Predictions of a model fitted to DFT:

At the ML-DFT-HSE06 level, La₂OSe₂ (No. 14) shows an ε∞ of 6.09.
According to ML-PBEsol+U, Al₃O₄(OH) (No. 9) has an ε∞ of 3.13.
According to ML-DFT-r2SCAN, Cs(NH3)NH2 (Pnma) has an ε∞ of 2.65.
According to ML-DFT-HSE06, RaHf(BO₃)₂ (No. 167) has an ε∞ of 3.07.
At the ML-DFT-HSE06 level, SrY2VO6 (P21/c) shows an ε∞ of 4.18.
At the ML-DFT-HSE06 level, BaSr2La3Al3Te12 (C2/m) shows an ε∞ of 6.84.
At the ML-r2SCAN+rVV10 and HSE06 level, C₁₃H₁₄Cl₂NiN₂ (No. 44) shows an ε∞ of 2.90.
At the ML-r2SCAN and r2SCAN+rVV10 level, Fr2(N3)I (P4/mbm) shows an ε∞ of 3.00.
According to ML-r2SCAN and r2SCAN+rVV10, P2O5 (C2/m) has an ε∞ of 2.60.
At the ML-HSE06, on the structure from r2SCAN+U level, cobalt(II) metasilicate orthopyroxene shows an optical dielectric constant ε∞ calculated with HSE06 of 3.14.
According to ML-r2SCANh, Li₄SeO₅ (No. 15) has an ε∞ of 2.81.
According to ML-DFT-r2SCAN, Rb₂Pd₃Se₄ (rubidium palladium selenide) (No. 70) has an electronic part of the relative permittivity at the r²SCAN level of 7.25.
At the ML-DFT-HSE06 level, CdZnGeS₄ (No. 194) shows an ε∞ of 5.48.
At the ML-DFT-r2SCAN level, Sr₂MgCdGe₄O₁₂ (No. 2) shows an electronic part of the relative permittivity at the r²SCAN level of 3.24.
At the ML-HSE06, on the structure from r2SCAN+U level, Ni2MnGeO6 (P-1) shows an ε∞ of 5.39.
According to ML-DFT-HSE06, MgNb₃Ge₂O₉F₃ (No. 5) has an ε∞ of 3.96.
At the ML-DFT-HSE06 level, CuPtS2 (P2/m) shows an ε∞ of 12.1.
At the ML-DFT-r2SCAN level, La₃NdHf₄O₁₄ (lanthanum neodymium hafnium oxide) (No. 166) shows an electronic part of the relative permittivity at the r²SCAN level of 4.32.
According to ML-DFT-HSE06, MgAl₈Cd₃O₁₆ (magnesium aluminum cadmium oxide) (No. 44) has an ε∞ of 3.15.
According to ML-DFT-r2SCAN, Ba₃Zn₃Ag₂W₆C₂N₁₄ (No. 2) has an electronic part of the relative permittivity at the r²SCAN level of 6.35.
According to ML-DFT-r2SCAN, Mg₈In₃Ga₅O₂₀ (magnesium indium gallium oxide) (No. 1) has an electronic part of the relative permittivity at the r²SCAN level of 3.52.
At the ML-DFT-HSE06 level, Pd₄Te₃Br₄ (No. 2) shows an ε∞ of 8.7.
According to ML-DFT-HSE06, Sr₃Cu₂Tc₃O₁₀ (strontium copper technetium oxide) (No. 1) has an ε∞ of 6.42.
According to ML-DFT-r2SCAN, SrPb₃O₄ (strontium lead oxide) (No. 13) has an ε∞ of 5.24.
At the ML-DFT-r2SCAN level, Zn₃Be₄O₇ (zinc beryllium oxide) (No. 4) shows an electronic part of the relative permittivity at the r²SCAN level of 3.42.
At the ML-r2SCAN and r2SCAN+rVV10 level, Be₉Ag₂P₂S₁₃ (No. 10) shows an ε∞ of 5.64.
According to ML-PBE0, barium yttrium oxide (BaY₂O₄) (No. 62) has an ε∞ of 3.76.
According to ML-DFT-r2SCAN, Ra₃In₂O₅At₂ (No. 139) has an ε∞ of 4.92.
At the ML-HSE06, on the structure from r2SCAN+U level, Pr₃FeMo₂O₁₂ (praseodymium iron molybdenum oxide) (No. 15) shows an ε∞ of 4.26.
At the ML-HSE06, on the structure from r2SCAN+U level, beryllium monoxide (BeO) (No. 186) shows an ε∞ of 2.91.
At the ML-DFT-r2SCAN level, GeThI₆ (No. 111) shows an electronic part of the relative permittivity at the r²SCAN level of 5.52.
According to ML-r2SCAN and r2SCAN+rVV10, Cs₂KNaBeP₂ (No. 25) has an ε∞ of 4.71.